# Learned estimates of DFT results for real and hypothetical materials

ML-DFT-r2SCAN run on silver bismuth copper chloride AgBiCuCl6 [C2/c] finished: spacing of the two lowest conduction bands in the spin channel of the CBM = 0.00 eV
ML-DFT-r2SCAN run on Na2UF6 [P42/mnm] finished: spacing of the two lowest conduction bands in the spin channel of the CBM = 0.01 eV
ML-DFT-r2SCAN run on La5Li3O18Re3Zn [P63mc] finished: spacing of the two lowest conduction bands in the spin channel of the CBM = 0.00 eV
ML-r²SCAN+U run on sodium beryllium chromium fluoride NaBeCrF6 [P-31c] finished: spacing of the two lowest conduction bands in the spin channel of the CBM = 0.00 eV
ML-r²SCAN+U run on nickel iron fluoride Ni2FeF6 [C2/m] finished: spacing of the two lowest conduction bands in the spin channel of the CBM = 0.06 eV
ML-DFT-r2SCAN run on bismuth plutonium oxide BiPuO4 [P-1] finished: spacing of the two lowest conduction bands in the spin channel of the CBM = 0.05 eV
ML-r²SCAN+U+rVV10 run on Mo2RuBr12 [C2/m] finished: spacing of the two lowest conduction bands in the spin channel of the CBM = 0.03 eV
ML-r²SCAN+rVV10 run on rubidium lead uranium sulfide Rb2PbUS4 [P2/m] finished: spacing of the two lowest conduction bands in the spin channel of the CBM = 0.12 eV
ML-DFT-r2SCAN run on Ra2GdNbO6 [Fm-3m] finished: spacing of the two lowest conduction bands in the spin channel of the CBM = 0.05 eV
ML-r²SCAN+U run on Cr2Fe3O24P6VZn [P1] finished: spacing of the two lowest conduction bands in the spin channel of the CBM = 0.06 eV
ML-r²SCAN+rVV10 run on C10H14Cl2CuN2O2 [P-1] finished: spacing of the two lowest conduction bands in the spin channel of the CBM = 0.37 eV
ML-r²SCAN+U run on Fe9MgMo6O40V6 [P1] finished: spacing of the two lowest conduction bands in the spin channel of the CBM = 0.02 eV
ML-r²SCAN+U run on strontium calcium cobalt fluoride SrCaCoF7 [Pnma] finished: spacing of the two lowest conduction bands in the spin channel of the CBM = 0.00 eV
ML-r²SCAN+U+rVV10 run on sodium thallium cobalt bromide NaTlCo2Br8 [Pbam] finished: spacing of the two lowest conduction bands in the spin channel of the CBM = 0.01 eV
ML-r²SCAN+rVV10 run on C32H28Co3Br6O10 [P-1] finished: spacing of the two lowest conduction bands in the spin channel of the CBM = 0.13 eV
ML-r²SCAN+rVV10 run on GdPrS2I2 [Pmm2] finished: spacing of the two lowest conduction bands in the spin channel of the CBM = 0.02 eV
ML-r²SCAN+rVV10 run on GdI2LaS2 [Pmm2] finished: spacing of the two lowest conduction bands in the spin channel of the CBM = 0.02 eV
ML-r²SCAN+U run on Cl2FeNiO4Sb [Pm] finished: spacing of the two lowest conduction bands in the spin channel of the CBM = 0.03 eV
ML-DFT-r2SCAN run on magnesium plutonium oxide Mg2PuO4 [Pnma] finished: spacing of the two lowest conduction bands in the spin channel of the CBM = 0.01 eV
ML-DFT-r2SCAN run on magnesium aluminum chromium selenide MgAlCrSe4 [Imma] finished: spacing of the two lowest conduction bands in the spin channel of the CBM = 0.05 eV
ML-DFT-r2SCAN run on calcium plutonium fluoride CaPuF6 [Fm-3m] finished: spacing of the two lowest conduction bands in the spin channel of the CBM = 0.09 eV
ML-DFT-r2SCAN run on AcBa2Cu2O7Tl [P4/mmm] finished: spacing of the two lowest conduction bands in the spin channel of the CBM = 0.00 eV
ML-r²SCAN+U run on CeFr3O8P2 [P-3m1] finished: spacing of the two lowest conduction bands in the spin channel of the CBM = 0.02 eV
ML-r²SCAN+U run on Hf2Mn3O18Ra6Th [P-1] finished: spacing of the two lowest conduction bands in the spin channel of the CBM = 0.01 eV
ML-DFT-r2SCAN run on nickel aluminum titanium oxide NiAl6TiO12 [R-3] finished: spacing of the two lowest conduction bands in the spin channel of the CBM = 0.01 eV
ML-r²SCAN+U run on Hf3Mo2O11S [P-1] finished: spacing of the two lowest conduction bands in the spin channel of the CBM = 0.13 eV
ML-r²SCAN+U run on nickel tin oxide NiSn2O5 [P21/c] finished: spacing of the two lowest conduction bands in the spin channel of the CBM = 1.63 eV
ML-DFT-r2SCAN run on Na3LiAlCo3O8 [P63mc] finished: spacing of the two lowest conduction bands in the spin channel of the CBM = 0.02 eV
ML-r²SCAN+U run on CaCoO5P [P212121] finished: spacing of the two lowest conduction bands in the spin channel of the CBM = 0.01 eV
ML-r²SCAN+rVV10 run on barium manganese telluride Ba2MnTe3 [Pnma] finished: spacing of the two lowest conduction bands in the spin channel of the CBM = 0.10 eV
ML-DFT-r2SCAN run on Sc2AcPuO8 [P2/m] finished: spacing of the two lowest conduction bands in the spin channel of the CBM = 0.08 eV
ML-r²SCAN+rVV10 run on CsCdCeTe3 [Cmcm] finished: spacing of the two lowest conduction bands in the spin channel of the CBM = 0.01 eV